Learned estimates of DFT results for known or invented materials.

When AcC3Ca4La9Pd2 (P6_3mc, no. 186) is calculated with ML-DFT (r2SCAN), the G is 14 GPa. We ran ML-r2SCAN+rVV10 on Al3La3LiSc3Se14 (P3, no. 143) and found that its G is 27 GPa. When AsAuLa2 (Cmcm, no. 63) is calculated with ML-r2SCAN+rVV10, the G is 26 GPa. We ran ML-DFT (r2SCAN) on Ag6BaRhSnY4 (Cm, no. 8) and found that its G is 23 GPa.